Learned estimates of DFT results for known or invented materials (not simulated directly)

When triclinic Nb3Ni2As3P12O48 [P-1] is calculated with ML-r²SCAN+U (remark: without LO-TO splitting), the ω_max(Γ) is 1306 cm-1. When monoclinic CuZnTe (copper zinc telluride) [Cm] is calculated with ML-r²SCAN+rVV10 (remark: without LO-TO splitting), the ω_max(Γ) is 214 cm-1. We ran ML-r²SCAN+rVV10 on tetragonal CoInZrS3 (cobalt indium zirconium sulfide) [P-421m] (remark: without LO-TO splitting) and found that its ω_max(Γ) is 365 cm-1. We ran ML-PBE0 on HfCS4 [P6422] (remark: without LO-TO splitting) and found that its ω_max(Γ) is 1051 cm-1.